Estimates, from a fitted model

At room temperature, Ru4Sr3BaO12 [Im-3, cubic] has an ML-estimated θ_D of 410 kelvin.